ML-HSE06 with spin–orbit coupling gives the Al0.5625In0.4375As/Zn0.25Cd0.625Mg0.125S heterojunction, pseudomorphic on InP(001) (remark: this method failed a lab check) a valence band discontinuity ΔE_v (positive if higher in In0.4375Al0.5625As) of 1.16 eV. ML-r2SCAN+rVV10 with HSE06 band edges gives the strontium stannate (001)/molybdenum(110) interface an electron Schottky barrier of -0.19 eV. ML-r2SCAN+U predicts that the (130) facet of BaLiMnO3 (Cmcm, no. 63) (from the bulk band edges) has a valence band maximum below the vacuum level of 3.56 eV. ML-r2SCAN+rVV10 gives BiFMg2Se3 (C2/m, no. 12) a heat of formation of -1.55 eV/atom.